{"formula": "tetragonal GaTi₁₅O₃₂", "sg": "P4̄m2", "xc": "ML-DFT (r2SCAN)", "estimated band gap [eV]": 0.00}
{"formula": "hexagonal C₂₀H₁₅N₃O", "sg": "P6̄m2", "xc": "ML-r2SCAN+rVV10", "hole effective mass mh* [mₑ]": 6.8}